Machine-learning estimates, not calculations

Task: estimate the ML-predicted HSE06 result for phosphorus replacing oxygen next to a lithium interstitial in rutile tin dioxide (space group P4_2/mnm) (remark: shallow levels aren't counted).
Answer: transition level ε(+/0) measured from the VBM 1.81 eV

Task: estimate the ML-predicted HSE06 result for C on Si's site next to interstitial Si in alpha-quartz SiO2 (space group P3221).
Answer: E_b (isolated defects minus complex) for C_Si[0] + Si_i[−] + e⁻ → (C_Si-Si_i)[2−] 3.31 eV